Surrogate-model predictions

Compound	Theory	Remark	Work of separation [J/m²]
cubic HfO2(110) on top of Ca3BiN(110)	estimated r²SCAN+rVV10	-	1.3
P4/nmm ZrS(001) on F-43m TiNiSn(100)	estimated r²SCAN+rVV10	this method failed a lab check: work of separation	1.6
Be(0001)/In2O3(0001) (corundum structure) stack	estimated r²SCAN+rVV10	this method failed a lab check: a work of adhesion's change between two substrates	1.4
TiGa3(101) on top of BaS(100)	estimated r²SCAN+rVV10	this method failed a lab check: work of separation	0.8
LaLuO3(100) on top of Cu2ZnGeSe4(001)	estimated r²SCAN+rVV10	-	0.8
Sr(001) on TiB(101) (FeB structure)	estimated r²SCAN+rVV10	this method has passed no lab check, and failed one on pairs that react	1.9
Pm-3m TaIr3(100) on Fm-3m NiO(100)	estimated r²SCAN+rVV10	this method failed a lab check: work of separation	1.7
Na(110) on top of Hf2Ge(112)	estimated r²SCAN+rVV10	-	1.2
P-6m2 MoP(0001) on Pm-3m YB6(110)	estimated r²SCAN+rVV10	-	4.4
orthorhombic CaSnO3(100) on top of WO3(001)	estimated r²SCAN+rVV10	-	1.1
I-42d AgAlS2(101) on Pm-3m BaZrO3(100)	estimated r²SCAN+rVV10	-	1.4
Te(10-10) on top of SrAgP(10-14)	estimated r²SCAN+rVV10	-	1
Fe3Al2Si4(021) on top of MgF2(101)	estimated r²SCAN+rVV10	this method failed a lab check: work of separation	0.6
Ac(111) on top of Ti2GaC(0001)	estimated r²SCAN+rVV10	-	2.6
P63/mmc Ti2GaC(10-10) on P-3m1 CaO2H2(0001)	estimated r²SCAN+rVV10	this method failed a lab check: work of separation	0.8
TiAl(101)/Li3PO4(110) (lithiophosphate type) stack	estimated r²SCAN+rVV10	this method failed a lab check: a work of adhesion's change between two substrates	0.7